Approximate values from a learned model for real and hypothetical materials.

Calculations on the (150) surface of LaHg2Si3 in Cmcm, #63 with ML-r2SCAN meta-GGA yield a vacuum work function of 4.00 eV.

Calculations on the (110) surface of HfWNi2B2 in Pmn21, #31 with ML-r2SCAN+rVV10 yield a vacuum work function of 4.42 eV.

Calculations on the (10-11) surface of LaGaSi2 in P-3m1, #164 with ML-r2SCAN meta-GGA yield a vacuum work function of 3.62 eV.

With ML-r2SCAN meta-GGA, we obtain for the (110) surface of Zr3SrIn2 in P4/mmm, #123 a vacuum work function of 3.35 eV.

Calculations on the (11-21) surface of TiRhP in P-62m, #189 with ML-r2SCAN meta-GGA yield a vacuum work function of 4.36 eV.

With ML-GGA-PBEsol, we obtain for the (110) surface of Y2Cu2Al in Immm a vacuum work function of 3.24 eV.

Calculations on the (11-21) surface of LuNb4O8 in P-6m2 with ML-r2SCAN meta-GGA yield a vacuum work function of 3.84 eV.

With ML-r2SCAN meta-GGA, we obtain for the (121) surface of Sr2W3Ge4 in Pnma, #62 a vacuum work function of 3.56 eV.

With ML-r2SCAN+D4, we obtain for the (111) surface of MnNi3Te17S in Amm2 a vacuum work function of 4.80 eV.

With ML-r2SCAN+rVV10, we obtain for the (130) surface of Ti4CdPd2 in Cmcm, #63 a vacuum work function of 4.06 eV.

Calculations on the (100) surface of ScSe in Fm-3m with ML-GGA-PBEsol yield a vacuum work function of 3.22 eV.

With ML-r2SCAN meta-GGA, we obtain for the (301) surface of KAu2Zn2 in I4/mmm, #139 a vacuum work function of 3.33 eV.